Rough figures, taken from calculations and perturbed at random

Formula	Case	Theory	Result
3C-SiC	B on the Si site next to P on the Si site	approximate HSE06	energy lowering upon pairing, B_Si(-1) + P_Si(+1) → B_Si–P_Si(0) 0.94 eV
monoclinic HfO2	Lu on the Hf site next to Sc substituting for Hf	approximate HSE06	fixed-charge binding energy (q = 0) 0.36 eV